{"formula": "Ni5SnAs", "sg": "P4/mmm", "xc": "ML-DFT-r2SCAN", "interband ε2 (5 eV)": 7.52}
{"formula": "Cs2ZnGaIrO7", "sg": "P-1", "xc": "ML-DFT-r2SCAN", "highest phonon frequency [cm-1]": 791}
{"formula": "BaPdF5", "sg": "P212121", "xc": "ML-r²SCAN+U and HSE06", "size of hydrostatic d [pC/N]": 0.01}
{"formula": "C16H16N2O4Mn", "sg": "P2/c", "xc": "ML-r²SCAN+rVV10", "Debye temperature [K]": 325}
{"formula": "LaZn2Al3", "sg": "Cmcm", "xc": "ML-DFT-r2SCAN", "magnetic moment [μB per atom]": 0.000}
{"formula": "Co(0001) on CoSi(001)", "xc": "ML-r²SCAN+rVV10", "remark": "this method failed a lab check", "work of adhesion (at most twice the metal's surface energy) [J/m²]": 3.73}
{"formula": "ReSi13PtW4", "sg": "P-421m", "xc": "ML-r²SCAN+rVV10", "formation energy with spin-orbit coupling [eV/atom]": -0.23}
{"formula": "BaLaTi2O6", "sg": "Pc", "xc": "ML-r²SCAN+U", "elastic constant (C12) [GPa]": 121}
{"formula": "AgLu4PbSe8", "sg": "F-43m", "xc": "ML-DFT-r2SCAN", "isochoric specific heat at 298 K [J/(g K)]": 0.205}
{"formula": "Cs4CuGaTe4", "sg": "Pban", "xc": "ML-DFT-r2SCAN", "electron Frohlich coupling": 2.63}
{"formula": "La2PdZrS5", "sg": "Cmc21", "xc": "ML-DFT-r2SCAN", "colour CIELAB (L*)": 63.4}
{"formula": "GaSiV3O11", "sg": "R-3c", "xc": "ML-r²SCAN+U", "volume [Å³ per atom]": 14.1}